At the ML-r2SCAN+rVV10 level, bilayer MgGa2Se4 (remark: this method failed a lab check) shows an interlayer separation energy of 0.25 J/m2.